Predictions of a model fitted to DFT for possibly hypothetical materials (not calculations).

| Compound | Space group | System | Functional | Remark | Result |
|---|---|---|---|---|---|
| film of Er2Pt on AlN (0001) | - | - | ML-r2SCAN with HSE06 band edges | this method failed a lab check; 4f levels left out | n-SBH 2.6 eV |
| TlErS2 (0001) with a MgO (100) overlayer | - | - | ML-r2SCAN+rVV10 | this method failed a lab check | interfacial work of separation 0.2 J m⁻² |
| Sr5Y3Zn3TaO15 | P6_3mc | - | ML-r2SCAN | - | heat of formation -3.0 eV/atom |
| BiCu7Sc6O14(0001) surface | R-3 | - | ML-r2SCAN+U | - | ionization potential 4.6 eV |
| Nb5Se4 (100) contact on Ca3BiN (110) | - | - | ML-r2SCAN+rVV10 with HSE06 band edges | this method failed a lab check | n-SBH 1.0 eV |
| junction between ZnSe and In0.875Al0.0625Ga0.0625P on ZnSe(001) | - | - | ML-HSE06 + spin-orbit coupling | this method failed a lab check | barrier height for electrons going from ZnSe to In0.875Al0.0625Ga0.0625P -0.2 eV |
| In2Bi6Te9O3 | F-43m | - | ML-r2SCAN and r2SCAN+rVV10 | - | εs 51 |
| YbHgMg(10-10) surface | P6_3mc | - | ML-r2SCAN | - | γ_surf 1.0 J m⁻² |
| Bi | R-3m | dilute Ta solute | ML-r2SCAN+rVV10 | - | enthalpy of solution from the pure element 3.2 eV |
| a-Al0.75Y0.16Si0.09O1.545 | - | - | ML-r2SCAN+rVV10 | a learned potential made the glass | ΔE_form -3.3 eV/atom |
| ordered Mg0.5Zn8.5S4O5 | Pbam | - | ML-r2SCAN | - | effective mass of a hole (m*h) 1.4 m_e |
| Ca3Zn9AgPt3Au6 | P-3m1 | - | ML-r2SCAN | - | bulk elastic modulus 96 GPa |